Estimates from a network trained on simulations (not simulated directly):

the HfSiO₄–crystalline MoBaN₂ interface, with 2 O/nm² at the interface was studied in ML-r2SCAN (remark: a learned potential made the glass; this method failed a lab check), where its gate electrode EWF equals 4.0 eV.

a-Si₂₀.₆Al₁₃.₅Ti₁.₄O₆₄.₄ was studied in ML-r2SCAN (remark: a learned potential made the glass), where its E_form equals -3.0 eV/atom.

triclinic Y₇AlGeSi₇O₂₈ (P1) was studied in ML-PBE0, where its enthalpy of formation equals -3.3 eV/atom.

Within ML-r2SCAN+rVV10, a two-layer TaFe₂Te₂ slab (remark: this method failed a lab check) is found to have an interlayer separation energy of 0.37 J/m2.

Within ML-r2SCAN, Ag8SnTe6 (I-43m) is found to have a G of 11 GPa.

The (100) surface of MnNi2O4 (Fd-3m) was studied in ML-r2SCAN+U+rVV10, where its ionization potential equals 5.7 eV.

Li at the Mg position (Li_Mg) in orthorhombic MgGeO₃ (Pbca) was studied in ML-DD-RSH-CAM (remark: further charges may be stable), where its (0/-1) level relative to the valence band maximum equals 2.9 eV.

trigonal ZnHfN₂ (P3m1) was studied in ML-r2SCAN, where its enthalpy of formation equals -1.2 eV/atom.

Within ML-r2SCAN+rVV10, a-Zn₂₇.₄Ga₁₀.₂Sn₆.₆O₅₅.₈ (remark: a learned potential made the glass) is found to have a modulus of elasticity of 104 GPa.

monoclinic Sr₃Cu₂HgBi₆ (C2/m) was studied in ML-r2SCAN+rVV10, where its bulk elastic modulus equals 44 GPa.

the In₀.₇₅Ga₀.₂₅As₀.₅₆₂₅P₀.₄₃₇₅/InAs₀.₁₂₅P₀.₈₇₅ interface, pseudomorphic on AlP₀.₃₁₂₅Sb₀.₆₈₇₅(110) was studied in ML-HSE06 + SOC (remark: this method failed a lab check), where its band offset CBM(InAs₀.₁₂₅P₀.₈₇₅) − CBM(In₀.₇₅Ga₀.₂₅As₀.₅₆₂₅P₀.₄₃₇₅) equals 0.2 eV.

amorphous silicon-tellurium-selenium (16 at.% Si, 45 at.% Te and 39 at.% Se) was studied in ML-r2SCAN+rVV10 (remark: a learned potential made the glass), where its E_form equals -0.1 eV/atom.